{"compound": "rhombohedral MgHf(BO3)2(01-15)", "space_group": "R-3, #148", "method": "ML-r²SCAN", "IP [eV]": 7.22}
{"compound": "orthorhombic MgZn2BeO4(010)", "space_group": "Pmn21, #31", "method": "ML-r²SCAN", "IP [eV]": 6.36}
{"compound": "monoclinic CaGdGaHfO6(210)", "space_group": "Pc, #7", "method": "ML-r²SCAN", "IP [eV]": 6.17}
{"compound": "triclinic Zn(H2)2(10-1)", "space_group": "P-1, #2", "method": "ML-r²SCAN", "IP [eV]": 6.67}
{"compound": "rhombohedral CaSn2N2(0001)", "space_group": "R-3m, #166", "method": "ML-r²SCAN", "IP [eV]": 4.99}
{"compound": "monoclinic BaGeO2(010)", "space_group": "P21/c, #14", "method": "ML-r²SCAN", "IP [eV]": 3.50}
{"compound": "rhombohedral YHf3N5(01-12)", "space_group": "R3, #146", "method": "ML-r²SCAN", "IP [eV]": 3.82}
{"compound": "triclinic C16H14N4O4(100)", "space_group": "P-1, #2", "method": "ML-r2SCAN+rVV10", "IP [eV]": 5.45}
{"compound": "tetragonal BaSr2GaO4F(100)", "space_group": "I4/mcm, #140", "method": "ML-r²SCAN", "IP [eV]": 4.00}
{"compound": "Mg4In2SiAsN5", "space_group": "Pna21", "system": "(110) surface", "method": "ML-r²SCAN", "IP [eV]": 4.12}
{"compound": "MnPdO6", "space_group": "P1", "system": "(101) surface", "method": "ML-r2SCAN+rVV10", "IP [eV]": 7.29}
{"compound": "Cs2KReO4", "space_group": "I-4", "system": "(102) surface", "method": "ML-r²SCAN", "IP [eV]": 2.14}
{"compound": "tetragonal KLiS(001)", "space_group": "P4/nmm, #129", "method": "ML-r²SCAN", "IP [eV]": 2.78}
{"compound": "rhombohedral Al3ZnPdF15(01-12)", "space_group": "R-3, #148", "method": "ML-r²SCAN", "IP [eV]": 9.67}
{"compound": "triclinic RuP2O7(100)", "space_group": "P-1, #2", "method": "ML-r²SCAN", "IP [eV]": 7.54}
{"compound": "tetragonal CsK2Ga9(001)", "space_group": "I-4m2, #119", "method": "ML-r²SCAN", "IP [eV]": 2.67}
{"compound": "orthorhombic Zr3MoN6(011)", "space_group": "Ibca, #73", "method": "ML-r²SCAN", "IP [eV]": 5.51}
{"compound": "monoclinic MgAlP2N5(010)", "space_group": "Cm, #8", "method": "ML-r²SCAN", "IP [eV]": 5.25}
{"compound": "monoclinic WSeO6(010)", "space_group": "Pc, #7", "method": "ML-r²SCAN", "IP [eV]": 8.80}
{"compound": "rhombohedral Tl2BiInS4(01-12)", "space_group": "R-3m, #166", "method": "ML-r2SCAN+rVV10", "IP [eV]": 5.09}
{"compound": "orthorhombic GaAuO3(110)", "space_group": "Pbcm, #57", "method": "ML-r²SCAN", "IP [eV]": 7.07}
{"compound": "monoclinic LiUVO6(100)", "space_group": "P21/c, #14", "method": "ML-r²SCAN", "IP [eV]": 7.69}
{"compound": "RuGe2O6", "space_group": "R3", "system": "(10-14) surface", "method": "ML-r2SCAN+rVV10", "IP [eV]": 6.51}
{"compound": "ilmenite-type MgMnO3(0001)", "method": "ML-r²SCAN", "IP [eV]": 5.72}